formula, space group, system, method, ionization potential [eV]
Cl5 In1 Sn1, #19, (110) face, ML-DFT-r2SCAN, 7.4
HgCa3Ta4O14, R-3m, (0001) surface, ML-DFT-r2SCAN, 6.3
C11H11IN2O2, #2, (001) face, ML-r²SCAN+rVV10, 5.4
Ga2 S5 Sr2, #164, (01-11) face, ML-r²SCAN+rVV10, 5.0
ordered ZnTe0.5Se0.5, #8, (010) face, ML-r²SCAN+rVV10, 5.6
Cd1 Ga4 O7, #15, (001) face, ML-DFT-r2SCAN, 6.8
K5ZnGaSn2Sb6, P-1, (01-1) surface, ML-r²SCAN+rVV10, 3.4
KBiMo2O8, Pccm, (010) surface, ML-DFT-r2SCAN, 5.6
Ba1 K2 O7 Ta2, #139, (001) face, ML-DFT (LDA), 4.2
Ca1 Cs1 F3, #62, (001) face, ML-r²SCAN+rVV10, 7.2
Br2 Cl6 Cu2 Ga2 Hg3, #2, (011) face, ML-DFT-r2SCAN, 5.9
Mo4 Rb2 S9 Te6 W3, #15, (001) face, ML-r²SCAN+rVV10, 3.4
BaCaCdP2, Cmc21, (100) surface, ML-r²SCAN+rVV10, 3.8
Ag1 S1 Tl1, #62, (001) face, ML-DFT-PBEsol, 4.0
In1 S2 Sc1, #166, (0001) face, ML-DFT-r2SCAN, 4.7
Na1 O6 Pb2 Re1, #205, (111) face, ML-DFT-r2SCAN, 5.6
Cs1 O5 Sc3, #62, (110) face, ML-DFT-r2SCAN, 4.5
BaSi2Al2O8, Pnma, (121) surface, ML-DFT-r2SCAN, 6.6
Ag1 Bi2 Cd1 In2 K3 S9, #9, (11-1) face, ML-r²SCAN+rVV10, 4.8
CrO3, R3c, (0001) surface, ML-DFT-r2SCAN, 8.8
C24H12, #14, (111) face, ML-DFT-r2SCAN, 5.6
K2 O7 Si2 Zn2, #162, (10-10) face, ML-DFT-r2SCAN, 4.5
O5 V1 W2, #15, (310) face, ML-r²SCAN+U, 4.6
Br4 Rb1 S1 Ta1, #5, (100) face, ML-DFT-r2SCAN, 7.1
Sr27SSe26, F-43m, (110) surface, ML-DFT-r2SCAN, 4.6
Ag1 Cs3 S2, #167, (11-20) face, ML-r²SCAN+rVV10, 2.8
Ga4GeC4, Pnma, (001) surface, ML-DFT-r2SCAN, 4.2
Ge3 O8 Sr2, #12, (31-1) face, ML-DFT-r2SCAN, 6.4
NaCuO, I4/mmm, (110) surface, ML-r²SCAN+rVV10, 3.5
Co1 O4 Rh1 Zn1, #91, (110) face, ML-DFT-r2SCAN, 4.9
Ag1 Mn1 S4 Ta1, #63, (010) face, ML-r²SCAN+U, 6.1
K3 S2 Sb1 Se2, #62, (010) face, ML-DFT-r2SCAN, 4.5